Properties predicted by machine learning for known or invented materials

ML-DFT (r2SCAN) run on Ba8Y2Sc5B6N19 (P4/nmm, no. 129) finished: shear modulus = 44.9 GPa
ML-DFT (r2SCAN) run on LuScN2 (R-3m, no. 166) finished: bulk modulus = 199 GPa